To the reader: each result here is what a machine-learned model estimates the named functional would give, not a calculation or measurement. Some random noise has been added.

Based on estimated r2SCAN+rVV10, the interfacial work of separation (both surfaces relaxed, impurity retained by the one that binds it more strongly) for an overlayer of TiN(001) on zinc blende-type SiC(110) with a sheet density of 6.5e14 Al atoms per cm² at the buried interface (remark: this method failed its lab check) is estimated at 1.6 J/m2.
For the work of separation for W(110) on X1 oxyorthosilicate-type La2SiO5(-101) with an amount of O equivalent to 0.24 ML between them (remark: this method failed a lab check: a work of adhesion's change between two substrates), the estimated r2SCAN+rVV10 value is 1.4 J/m2.
For the Pt(111)/spinel-type MgGa2O4(001) interface with Ti at a coverage of 0.81 ML (remark: this method failed a lab check: a work of adhesion's change between two substrates), the work of separation at the estimated r2SCAN+rVV10 level of theory is 2.4 J/m2.
For the relaxed film-substrate work of separation for the interface between Cu(111) and SrO-ended cubic perovskite-type SrTiO3(001) containing C at a dose of 1.1e15 cm^-2 (remark: not checked against measurements), the estimated r2SCAN value is about 0.56 J/m2.
For rutile-type RuO2(110) coated with Pt(001), with 7.1 atoms of O per square nanometre at the boundary (remark: not checked against measurements), the relaxed interfacial work of separation at the estimated r2SCAN level of theory is 1.02 J/m2.
Applied to the interface between Al3Sc(111) and anti-CdI2-type Ta2C(0001) containing S at a coverage of 3/4 ML (remark: this method has passed no lab check, and failed one on pairs that react), estimated r2SCAN+rVV10 gives the relaxed work of adhesion as 1.40 J/m2.
Note that the estimated r2SCAN relaxed work of adhesion for the Ag(111)/B-ended TiB2(0001) (aluminium diboride structure) interface with 1.8e14 atoms/cm² of C (remark: not checked against measurements) is 1.6 J/m².
Our estimated r2SCAN+rVV10 estimate of the relaxed work of adhesion for the Ru(0001)/litharge-type PbO(001) boundary decorated with S at 0.80 monolayer coverage (remark: this method failed a lab check: a work of adhesion's change between two substrates) is 0.4 J/m2.
In estimated r2SCAN+rVV10, the film-substrate work of separation (including relaxation, with the impurity remaining on the surface where it is more stable) associated with the Sn(100)/rock salt-type KCl(001) junction incorporating B at an areal density of 12.0 nm^-2 (remark: this method failed a lab check: a work of adhesion's change between two substrates) is 0.3 J/m2.
In the case of Cu(111) on aluminium diboride-type MgB2(10-11) with 3.0 B atoms per square nanometre between them (remark: not checked against measurements), the work of separation from estimated r2SCAN is 2.47 J/m².
Method: estimated r2SCAN+rVV10; property: relaxed work of separation; structure: rhenium diboride-type ReB2(11-20) covered first with Zr at 0.92 monolayer coverage and then with Sn(100) (remark: this method has passed no lab check, and failed one on pairs that react); value: 3.07 J/m2.
When Ta(110) bonded to ZrO2(001) (tetragonal zirconia structure) with F at a dose of 6.5e14 cm^-2 in between (remark: this method failed a lab check: a work of adhesion's change between two substrates) is treated with estimated r2SCAN+rVV10, the work of separation after relaxation is about 1.83 J/m2.
The predicted relaxed work of separation (cost per unit area of detaching the film, with the impurity on the more favourable face) for the Nb(110)/orthorhombic perovskite-type LaScO3(010) interface after the addition of 12.2 atoms/nm² of C (remark: this method failed a lab check: a work of adhesion's change between two substrates), using estimated r2SCAN+rVV10, is 2.30 J/m2.
The entry for V(110) in contact with rutile-type TiO2(100) across an interface containing 3.7e14 atoms/cm² of Cl (remark: not checked against measurements) records the estimated r2SCAN relaxed interfacial work of separation as 1.3 J/m².
At the estimated r2SCAN+rVV10 level, the interfacial work of separation for Au(001) in contact with α-MoB-type WB(112) across an interface containing C at an areal density of 13.0 nm^-2 (remark: this method has passed no lab check, and failed one on pairs that react) is 1.5 J/m2.
In this work, the work of separation for Ta(110) deposited over 12.2 atoms of F per square nanometre on GaN(10-10) (wurtzite structure) (remark: this method failed its lab check) at the estimated r2SCAN+rVV10 level is about 0.54 J/m2.
